Predictions of a model fitted to DFT for known or invented materials (not simulated directly).

ML-r²SCAN run on interface between crystalline MoNiN₂ and ZrO₂ (remark: a learned potential made the glass) finished: unrelaxed work of separation = 1.97 J/m²
ML-r²SCAN run on Sr₂CoIrSi₂ (P4̄m2, tetragonal) finished: plasma frequency = 2.88 eV
ML-r²SCAN run on Rb₃Au₃Tl₂ (I4/mmm, tetragonal), neutral rubidium vacancy, Rb-rich finished: formation energy = 1.24 eV
ML-r2SCAN+U run on SmInAlO5 (I41/a) finished: shear modulus = 52 GPa
ML-GW (G0W0 from HSE06) run on K2MgHfSi2 (P-4m2) finished: predicted band gap = 1.02 eV
ML-r2SCAN with HSE06 band edges run on Pd2Ga on Ge(111) (remark: this method failed a lab check) finished: electron barrier = 0.65 eV
ML-r²SCAN run on non-crystalline Al₀.₅₁Si₀.₂₉La₀.₂O₁.₆₅ (remark: a learned potential made the glass) finished: predicted gap with tail states = 4.29 eV
ML-r2SCAN+rVV10 with HSE06 band edges run on Pb(111) coating on La₂SiO₅(1̄01) (X1 oxyorthosilicate structure) finished: electron barrier = 2.78 eV